About these data: all values are estimated by a machine-learned model of the named method and are neither calculated nor measured. Some random noise has been added.

In ML-predicted r2SCAN, the segregation energy associated with the Zr_i defect in the interfacial region of Fe3Si/Si(111) (remark: an idealized interface) is about -3.9 eV.
Applied to the W5Si3/Si(111) interface with an extra Hf atom between lattice sites (remark: an idealized interface), ML-predicted r2SCAN gives the bulk-to-interface segregation energy as -3.02 eV.
Within ML-predicted r2SCAN, the interfacial dopant segregation energy for a substitutional Zn atom at the interface between NbPtSi (relaxed from COD 1522281) and Si(001) (remark: an idealized interface) comes to -1.7 eV.
Our ML-predicted r2SCAN estimate of the energy of segregation (dopant at the optimal interface site minus dopant in the semiconductor) for the amorphous SiO1.22N0.52/Si(001) heterointerface hosting a single Mo interstitial (remark: an idealized interface; a learned potential made the glass) is 0.0 eV.
According to ML-predicted r2SCAN, the minimum segregation energy (interface minus semiconductor interior, at the most favourable site) for N on a host lattice site at the plane of contact between IrGe (MnP type) and SiGe(110) (remark: an idealized interface) equals about -1.8 eV.
For the ScGa3/Ge(110) interface with In on a host lattice site (remark: an idealized interface), the ML-predicted r2SCAN best-site segregation energy (interface minus semiconductor interior) is -1.2 eV.
If you need the best-site segregation energy (interface minus semiconductor interior) for an interface between Y3Si5 and Ge(001) containing B on a host lattice site (remark: an idealized interface), ML-predicted r2SCAN gives -1.1 eV.
At the ML-predicted r2SCAN level, the segregation energy (energy change on moving the dopant from inside the semiconductor to its most stable interface site) for H at an interstitial site at the buried interface of Ti3Pt5-covered Si(111) (remark: an idealized interface) is about -0.58 eV.
The interface segregation energy (referenced to the dopant inside the semiconductor, negative if the best interface site attracts it) obtained with ML-predicted r2SCAN for TiSi2 on Ge(001) with the Zn-on-Ge substitution at the interface (remark: an idealized interface) is -0.9 eV.
The ML-predicted r2SCAN interface segregation energy for the Hf interstitial at the boundary between Si(110) and a film of HfOs (relaxed from COD 1523505) (remark: an idealized interface) is about -2.66 eV.
Result for an interstitial Hf atom at the junction of Tl (hcp) and Ge(111) (remark: an idealized interface), ML-predicted r2SCAN level, best-site segregation energy (interface minus semiconductor interior): -2.1 eV.
In this work, the interface segregation energy (lowest-energy interface site minus semiconductor bulk site) for the Mn interstitial at the interface that Si(110) forms with Sc3RuC4 (remark: an idealized interface) at the ML-predicted r2SCAN level is about -1.9 eV.
